Properties predicted by machine learning for known or invented materials (not first-principles results).

ML-r²SCAN with HSE06's shift predicts that amorphous Si0.5B0.47Li0.03O1.72 (remark: a learned potential made the glass; this method failed a lab check) has an estimated optical gap E_opt from Tauc extrapolation of 8.12 eV.
ML-r²SCAN with HSE06's shift gives amorphous La0.77Sc0.11Zr0.12O1.56 (remark: a learned potential made the glass; this method failed a lab check) an estimated optical gap E_opt from Tauc extrapolation of 5.04 eV.
ML-r²SCAN with HSE06's shift gives amorphous B68Cr32 oxide (remark: a learned potential made the glass; this method failed a lab check) an estimated optical gap E_opt from Tauc extrapolation of 4.11 eV.
ML-r²SCAN with HSE06's shift predicts that amorphous Sb32Si16Te39Sn13 (remark: a learned potential made the glass; this method failed a lab check) has an estimated optical gap E_opt from Tauc extrapolation of 0.45 eV.
ML-r²SCAN with HSE06's shift predicts that amorphous Ta0.41Bi0.27La0.18Si0.14O1.98 (remark: a learned potential made the glass; this method failed a lab check) has an estimated optical gap E_opt from Tauc extrapolation of 4.27 eV.
ML-r²SCAN with HSE06's shift gives amorphous Si83Sr17 oxynitride with 56% N (remark: a learned potential made the glass; this method failed a lab check) an estimated optical gap E_opt from Tauc extrapolation of 4.89 eV.
ML-r²SCAN with HSE06's shift predicts that amorphous Sn58Si33Ga9 oxide (remark: a learned potential made the glass; this method failed a lab check) has an estimated optical gap E_opt from Tauc extrapolation of 3.08 eV.
ML-r²SCAN with HSE06's shift predicts that amorphous Al0.55Hf0.45O1.725 (remark: a learned potential made the glass; this method failed a lab check) has an estimated optical gap E_opt from Tauc extrapolation of 5.78 eV.
ML-r²SCAN with HSE06's shift predicts that amorphous Si0.47Al0.32B0.21O1.735 (remark: a learned potential made the glass; this method failed a lab check) has an estimated optical gap E_opt from Tauc extrapolation of 6.84 eV.
ML-r²SCAN with HSE06's shift gives amorphous Ga0.23Ge0.34S0.43 (remark: a learned potential made the glass; this method failed a lab check) an estimated optical gap E_opt from Tauc extrapolation of 0.95 eV.
ML-r²SCAN with HSE06's shift gives amorphous Ge14Bi3Te66S17 (remark: a learned potential made the glass; this method failed a lab check) an estimated optical gap E_opt from Tauc extrapolation of 0.69 eV.
ML-r²SCAN with HSE06's shift predicts that amorphous HfAlBaOxNy (Hf:Al:Ba = 73:21:6, O:N = 92:8) (remark: a learned potential made the glass; this method failed a lab check) has an estimated optical gap E_opt from Tauc extrapolation of 4.59 eV.
ML-r²SCAN with HSE06's shift gives amorphous AlBOxNy (Al:B = 84:16, O:N = 60:40) (remark: a learned potential made the glass; this method failed a lab check) an estimated optical gap E_opt from Tauc extrapolation of 4.71 eV.
ML-r²SCAN with HSE06's shift predicts that amorphous Zr61Ta27Nb12 oxide (remark: a learned potential made the glass; this method failed a lab check) has an estimated optical gap E_opt from Tauc extrapolation of 4.57 eV.
ML-r²SCAN with HSE06's shift predicts that amorphous Ga0.08Ge0.09S0.83 (remark: a learned potential made the glass; this method failed a lab check) has an estimated optical gap E_opt from Tauc extrapolation of 2.22 eV.
ML-r²SCAN with HSE06's shift predicts that amorphous Al64Y19Si13Zr4 oxide (remark: a learned potential made the glass; this method failed a lab check) has an estimated optical gap E_opt from Tauc extrapolation of 5.91 eV.
ML-r²SCAN with HSE06's shift predicts that amorphous Ni53Ta27Nb20 oxide (remark: a learned potential made the glass; this method failed a lab check) has an estimated optical gap E_opt from Tauc extrapolation of 4.24 eV.
ML-r²SCAN with HSE06's shift gives amorphous Zr96Ti4 oxide (remark: a learned potential made the glass; this method failed a lab check) an estimated optical gap E_opt from Tauc extrapolation of 4.80 eV.
ML-r²SCAN with HSE06's shift predicts that amorphous Bi0.65Nb0.29Al0.06O1.79 (remark: a learned potential made the glass; this method failed a lab check) has an estimated optical gap E_opt from Tauc extrapolation of 3.58 eV.
ML-r²SCAN with HSE06's shift gives amorphous Mo73Al27 oxide (remark: a learned potential made the glass; this method failed a lab check) an estimated optical gap E_opt from Tauc extrapolation of 4.08 eV.
ML-r²SCAN with HSE06's shift gives amorphous ZrBaOxNy (Zr:Ba = 71:29, O:N = 87:13) (remark: a learned potential made the glass; this method failed a lab check) an estimated optical gap E_opt from Tauc extrapolation of 3.90 eV.
ML-r²SCAN with HSE06's shift predicts that amorphous Nb62Si31La7 oxide (remark: a learned potential made the glass; this method failed a lab check) has an estimated optical gap E_opt from Tauc extrapolation of 4.39 eV.
ML-r²SCAN with HSE06's shift predicts that amorphous W0.66Ta0.34O2.83 (remark: a learned potential made the glass; this method failed a lab check) has an estimated optical gap E_opt from Tauc extrapolation of 4.03 eV.
ML-r²SCAN with HSE06's shift gives amorphous Ge29Te37Se34 (remark: a learned potential made the glass; this method failed a lab check) an estimated optical gap E_opt from Tauc extrapolation of 0.88 eV.
ML-r²SCAN with HSE06's shift gives amorphous Si0.4B0.39Al0.21O1.7 (remark: a learned potential made the glass; this method failed a lab check) an estimated optical gap E_opt from Tauc extrapolation of 7.31 eV.
ML-r²SCAN with HSE06's shift predicts that amorphous Al52Fe48 oxide (remark: a learned potential made the glass; this method failed a lab check) has an estimated optical gap E_opt from Tauc extrapolation of 4.07 eV.
ML-r²SCAN with HSE06's shift gives amorphous Hf46La27Ni27 oxide (remark: a learned potential made the glass; this method failed a lab check) an estimated optical gap E_opt from Tauc extrapolation of 4.74 eV.
ML-r²SCAN with HSE06's shift gives amorphous Ga0.22Ge0.43As0.11Te0.24 (remark: a learned potential made the glass; this method failed a lab check) an estimated optical gap E_opt from Tauc extrapolation of 0.60 eV.
ML-r²SCAN with HSE06's shift gives amorphous AlSiCaOxNy (Al:Si:Ca = 86:9:5, O:N = 40:60) (remark: a learned potential made the glass; this method failed a lab check) an estimated optical gap E_opt from Tauc extrapolation of 4.22 eV.
ML-r²SCAN with HSE06's shift predicts that amorphous Ge75Fe16Ti9 oxide (remark: a learned potential made the glass; this method failed a lab check) has an estimated optical gap E_opt from Tauc extrapolation of 4.71 eV.
ML-r²SCAN with HSE06's shift gives amorphous Si0.66Zn0.25Al0.09O1.705 (remark: a learned potential made the glass; this method failed a lab check) an estimated optical gap E_opt from Tauc extrapolation of 4.91 eV.
ML-r²SCAN with HSE06's shift predicts that amorphous La56Zr35Si9 oxide (remark: a learned potential made the glass; this method failed a lab check) has an estimated optical gap E_opt from Tauc extrapolation of 5.29 eV.